Output of a DFT surrogate for materials that may not exist:

[ML-r2SCAN shifted to the HSE06 gap] CsK2Pb2F7 (space group #12): optical absorption coefficient for vertical transitions at a wavelength of 589 nm = 0.0 per μm